compound & symmetry & theory & remark & result \\
\hline
amorphous silicon aluminum oxynitride (Al/(Si+Al) = 0.35, N/(N+O) = 0.44) & - & ML-r²SCAN+rVV10 & a learned potential made the glass & formation energy per atom (E_form) -2.13 eV/atom \\
Al8SnGeC8 & Pnn2, no. 34 & ML-r²SCAN+rVV10 & - & enthalpy of formation -0.09 eV/atom \\